Estimated by a model fitted to DFT

[ML-estimated r2SCAN+rVV10] P3121 BaZnO2(01-12) on Pm-3m BaSnO3(100): work of separation = 1.94 J/m²
[ML-estimated r2SCAN+rVV10] cubic YPt3 (100)/orthorhombic Cr3C2 (100) junction: work of separation = 4.83 J/m²